MgCdGe2P4 in I-4, #82, H(i), in the growth environment that most promotes this defect by ML-r2SCAN with HSE06 band edges (remark: further charges may be stable) -> defect formation energy of the +1 charge state for EF at the valence band edge 0.51 eV